According to ML-r2SCAN meta-GGA, Sr7CoSb23Rh35 (R3m, no. 160) has a product of bulk resistivity and mean free path (ρ0λ) along the optimal axis of 27.1 ×10⁻¹⁶ Ω m².
At the ML-r2SCAN meta-GGA level, Rh6Pt2Pd2Zn8V (P2, no. 3) shows a product of bulk resistivity and mean free path (ρ0λ) along the optimal axis of 16.3 ×10⁻¹⁶ Ω m².